Estimates for ideal, clean interfaces

compound; theory; remark; work of separation (WoS) [J/m^2]
tetragonal NbPd₃(112)/orthorhombic SrCaGe(001); ML-r²SCAN+rVV10; this method failed a lab check: work of separation; 2.05
Pbam Pb3O4(100) on Fm-3m K2PtCl6(110); ML-r²SCAN+rVV10; -; 0.34